Neural-network predictions for possibly hypothetical materials (not simulated directly)

formula	functional	remark	Φ_Bn [eV]
TiN(100) deposited on CuCrO2(1-102)	ML-r2SCAN+rVV10 with HSE06 band edges	this method failed a lab check	1.26
Fm-3m HoS(100) on I41/amd SrCu2O2(100)	ML-r2SCAN+rVV10 with HSE06 band edges	this method failed a lab check; 4f levels left out	0.43
Ru(0001) deposited on WSe2(0001)	ML-r2SCAN+rVV10 with HSE06 band edges	this method failed a lab check	0.57
Pnma SrRuO3(100) on Pnma SrCO3(001)	ML-r2SCAN+rVV10 with HSE06 band edges	this method failed a lab check	2.57
Ir(111) deposited on BaCu2Se2(100)	ML-r2SCAN+rVV10 with HSE06 band edges	this method failed a lab check	1.11
CuS(0001) deposited on BAs(110)	ML-r2SCAN+rVV10 with HSE06 band edges	this method failed a lab check	1.24
CrO2(100) deposited on Mg3NF3(100)	ML-r2SCAN+rVV10 with HSE06 band edges	this method failed a lab check	4.01
HfRu(110) deposited on AgGaS2(101)	ML-r2SCAN+rVV10 with HSE06 band edges	this method failed a lab check	0.58